intermetallic Ca2La3Pt2 (C2/m, no. 12) by ML-r2SCAN => imaginary relative permittivity (2nk) at 633 nm 14
beryllium selenide (P63mc, no. 186) by ML-r2SCAN => electronic polarizability 5.0 Å³ per formula unit
Ga2BaSiO6 (C2/c, no. 15) by ML-r2SCAN shifted to the HSE06 gap => direct contribution to the absorption coefficient at 589 nm 0 per μm
Pd3Se (Cmcm) by ML-r2SCAN => ħω of the lowest plasmon 17 eV
magnesium palladium oxide MgPdO3 (Fmmm, no. 69) by ML-r2SCAN+U => m*_pol (electron) 1.4 m₀
magnesium indium fluoride MgIn2F8 (C2/m, no. 12) by ML-r2SCAN+rVV10 => cohesive energy 4.4 eV atom⁻¹
Y2Ba3O5Se (P4/mmm, no. 123) by ML-r2SCAN => energy distance from the lowest conduction band to the next 0.4 eV
strontium vanadium palladium oxide SrV6PdO17 (P3, no. 143) by ML-r2SCAN+U => E-modulus 58 GPa
lanthanum gallium aluminum oxide La2GaAlO6 (C2/m, no. 12) by ML-HSE06 => predicted minimum direct energy gap 5.6 eV
intermetallic HgCuGaIn (F-43m, no. 216) by ML-r2SCAN => ε′(633 nm) -33
Dy6Si2GeSe3 (C2/m) by ML-r2SCAN => R at λ = 633 nm 37 %
La6AlGe2 (Immm) by ML-r2SCAN (remark: probably metallic, and in good metals electrons carry most of the heat) => κ_min 0.41 W/mK
intermetallic CrHfSn2 (P-1, no. 2) by ML-r2SCAN => incompressibility K 80 GPa
intermetallic GdCu2In (Fm-3m, no. 225) by ML-r2SCAN => density of states at the Fermi energy 0.34 per eV per atom
Ra2Sb2O7 (Imma, no. 74) by ML-r2SCAN => predicted slope of the minimum direct gap vs. ln(V/V_0) -7.5 eV
cesium cobalt arsenide CsCo2As2 (I4/mmm, no. 139) by ML-r2SCAN => net magnetic moment μ 0.00 μB/atom
intermetallic Y4Sc3Pd8Rh9 (P3m1, no. 156) by ML-r2SCAN => transverse elastic wave velocity v_t 2.5 km/s
BaAc2Cr2O7 (I4/mmm) by ML-r2SCAN+U shifted to the HSE06 gap => optical birefringence (λ → ∞) 0.026
intermetallic Rh4Al (Immm, no. 71), (110) surface plane by ML-r2SCAN => isotropic surface stress f (tensile positive) 2.6 N/m
intermetallic Ba2Au7In (P-4m2, no. 115) by ML-r2SCAN => width of the hyperbolic region 0.00 eV
Cu(001) on RuSi(110) (caesium chloride structure) by ML-r2SCAN+rVV10 (remark: this method failed a lab check) => adhesion energy W_ad (capped at twice the metal's surface energy) 3.3 J/m²
Ca7Mg3Ni14Sb9P2 (P222) by ML-r2SCAN => imaginary part of the interband dielectric function at 1.5 eV 15
PdNi3Cu7Mg9Y4 (R3m, no. 160) by ML-r2SCAN => imaginary part of the interband dielectric function at 2 eV 12
Ta3Nb21As24Pd8Pt16 (I-42m, no. 121) by ML-r2SCAN => universal anisotropy index A^U 0.3